These calculated values have been blurred a little, so none is exact.

Entry for the interface of Na0.5K0.5TaO3 with LaSc0.5Ga0.5O3 grown on K0.5Na0.5TaO3(001) (remark: this method failed a lab check: barrier for electrons): approximate dielectric-dependent hybrid + SOC barrier height for electrons going from K0.5Na0.5TaO3 to LaGa0.5Sc0.5O3 = 3.06 eV.
Applied to vacancy-assisted diffusion of substitutional aluminum on hafnium sites in monoclinic HfO2 (P21/c, no. 14, net charge -5) (remark: The guest and the vacancy have formal charges of one sign, so they may repel, and be kept together only by the definition), approximate r²SCAN gives the upper-bound migration energy Em parallel to the (1 0 0) plane as about 2.7 eV.
Checked the approximate r2SCAN+rVV10 rigid work of separation for MoSe2 monolayer contacted by MoSi2 (110) and got 0.75 J/m2.
The approximate HSE06 data give the (-1/-2) double acceptor level below the conduction band for Cl_O-Zr_Al in α-Al2O3 (remark: Cl_O–Zr_Al(-1) has rearranged away from the named sites; the host may rearrange around Cl_O–Zr_Al(-1); Cl_O–Zr_Al(-2) has rearranged away from the named sites; the host may rearrange around Cl_O–Zr_Al(-2)) as about 0.1 eV.
The approximate HSE06 + SOC barrier height for holes going from Hg0.375Zn0.375Cd0.25S0.125Se0.5625Te0.3125 to CdSe for the interface of Hg0.375Zn0.375Cd0.25S0.125Se0.5625Te0.3125 with CdSe grown on GaSb(001) is about 0.56 eV.
